Approximate values from a learned model.

[ML-r²SCAN+rVV10] Ba2NaGaGe2Se8 in P-1: bulk modulus = 27.9 GPa
[ML-r2SCAN] amorphous CoFeBP (atomic ratio Co:Fe:B:P = 33:24:15:28) (remark: a learned potential made the glass): formation energy E_f = -0.15 eV atom⁻¹
[ML-r2SCAN] Ca in Ta at 800 K: intergranular segregation free energy = -1.16 eV
[ML-r²SCAN+rVV10 with HSE06 band edges] orthorhombic LaLuO3(100)/hexagonal WS2(0001): valence band offset of the film with respect to the substrate = -1.07 eV
[an ML model of a learned potential] amorphous Al–Si–Sr–O–N (18.7 at.% Al, 15.4 at.% Si, 6.5 at.% Sr, 47.5 at.% O and 11.9 at.% N): ρ_mass = 3.07 g/cc
[ML-r2SCAN] CoGa3 on AlGaSb2(110): interfacial energy per unit area (γ_int) = 0.82 J/m²
[ML-r2SCAN] LiSmTe2O8(100) surface in I-4: E_surf = 0.76 J/m²
[ML-r²SCAN+U and HSE06] Li16Mn5Ni10Pb3O34 in P-1: static ε_r = 15.9
[ML-r²SCAN+rVV10] amorphous Ca11.2Zr9.4Si9P6.5O64 (remark: a learned potential made the glass): mass density ρ_m = 3.44 g/cc
[ML-r²SCAN+rVV10] Cs2PaI2Cl4 in P1: m_h* = 46 m0
[ML-r2SCAN] MgRh3Al4 in P4/mmm: enthalpy of formation = -0.85 eV atom⁻¹
[ML-r²SCAN+rVV10] Mo(110) deposited on GaN(11−20) (wurtzite structure) (remark: this method failed a lab check): W_sep = 2.87 J/m²
[ML-r²SCAN+U] Ba2NiIrO6 in Fm-3m, at 300 K: lattice thermal conductivity κ_pure of isotopically pure material = 6.9 W/(m·K)
[ML-r²SCAN with HSE06 band edges] Gd5Si3 on 6H-SiC(000-1) (remark: this method failed a lab check; 4f levels left out): Φ_Bn = 2.01 eV
[ML-r²SCAN+rVV10] C in P63/mmc, dilute Ge dopant: solution enthalpy referenced to the pure solute element = 6.00 eV
[ML-r²SCAN with hybrid band edges] amorphous Hf0.9Ba0.1O1.9 deposited on monolayer MoTe2 (remark: a learned potential made the glass; this method failed a lab check): electron injection barrier = 2.12 eV
[ML-r²SCAN+rVV10] NaLiY2Te4 in P2/m: effective mass of electrons = 0.45 m0
[ML-r2SCAN] Ba3ZrO5 in P4/nmm, at 300 K: lattice thermal conductivity κ_pure of isotopically pure material = 1.49 W/(m·K)
[ML-HSE06] Rb2LiGaF6(11-20) surface in R-3m, from the bulk band edges: IP = 10.09 eV
[ML-r²SCAN+rVV10 with HSE06 band edges] cubic K3OI(110)/GaSe(0001) [P63/mmc]: valence band offset of the film with respect to the substrate = 1.28 eV
[ML-r²SCAN on a learned potential's paths] Ca3Pd3Ru in Cmcm, Ca vacancy migration, path: the easiest: migration energy barrier = 0.61 eV
[ML-HSE06] Lu2ZrO5 in Cmcm, Cl on O's site (remark: further charges may be stable): charge-state transition level (+1/0) referenced to the VBM = 4.72 eV
[ML-HSE06] GaBr2F in P63/m: estimated energy gap = 4.48 eV
[ML-r²SCAN+U] SrMnO2I in Cmcm: m_h* = 2.48 m0